Estimated by a model fitted to DFT

| Crystal | Case | Method | Result |
|---|---|---|---|
| ferroelectric orthorhombic hafnium(IV) oxide | silicon–cadmium complex (Si_Hf–Cd_Hf) | estimated DFT-HSE06 | pair binding energy (Cd_Hf²⁻ + Si_Hf¹⁻ ⇌ (Cd_Hf–Si_Hf)³⁻, positive means attraction) 0.17 eV |
| 4H-carborundum | vacancy–selenium complex (V_C–Se_Si) | ML-DFT-HSE06 | pair binding energy (neutral defects, positive means attraction) 3.7 eV |